Values estimated by a neural network for real and hypothetical materials (not first-principles results)

We ran ML-r2SCAN+rVV10 on the (111) surface plane of sodium orthoniobate (Na3NbO4) [Fdd2] and found that its surface energy per unit area is 0.75 J/m^2.

We ran ML-r2SCAN+rVV10 on Ge5S6(0001) surface [R-3m] and found that its surface energy per unit area is 0.14 J/m^2.

We ran ML-DFT (PBEsol) on Au3In8Ga(110) surface [C2] and found that its surface energy per unit area is 0.68 J/m^2.

When the (001) surface of In12Pd6Pt2Rh3Se [P21/m] is calculated with ML-DFT (r2SCAN), the surface energy per unit area is 0.61 J/m^2.